These calculated values have been blurred a little, so none is exact.

For the binding energy (positive if they attract) (C_N(+3) + Zr_Al(+1) → C_N–Zr_Al(+4)) of a C-on-N substitution neighboring a Zr-on-Al substitution in 2H-aluminum nitride (remark: C_N–Zr_Al(+4) may not be converged), approximate DFT-r2SCAN yields -0.86 eV.
With exchange and correlation described by approximate DFT-HSE06, the binding energy (positive if they attract) (between neutral defects) for S on P's site next to Zn on Ga's site in zinc-blende GaP (F-43m) is 3.40 eV.
Approximate DFT-r2SCAN | Sᵢ diffusion in rutile tin dioxide (P4₂/mnm, 2+ charge state) | migration barrier (along [0 0 1]) | about 1.3 eV
The short answer is that the approximate DFT-r2SCAN segregation energy (from the interior of GaN) for the Sn-for-Al or Sn-for-Ga substitution at the heterointerface of Al₀.₂₅Ga₀.₇₅N on (0001)-oriented GaN (2.85×10¹⁴/cm²) is -0.01 eV.
In this work, the unrelaxed work of separation for monolayer MoS2 on V(100) (remark: the sheet didn't stay whole) at the approximate r2SCAN+rVV10 level is about 4.81 J/m².
Based on approximate r2SCAN+rVV10 with HSE06 band edges, the electron barrier from the lower sheet into the upper for a SiH/SnSe₂ heterobilayer (remark: unreliable, as it has next to no gap) is estimated at 2.74 eV.
Q: What is the approximate DFT-HSE06 migration barrier (within the (0 0 1) plane) for Taᵢ diffusion in rutile tin dioxide (P4₂/mnm, 3+ charge state) (remark: At the lowest form or the saddle a carrier is only weakly bound, and spreads over much of the supercell)? A: about 1.95 eV.
With exchange and correlation described by approximate DFT-r2SCAN, the unrelaxed work of separation for crystalline Ni on amorphous HfSiO4 with 7 O/nm² between them (remark: a learned potential made the glass) is 1.4 J/m².
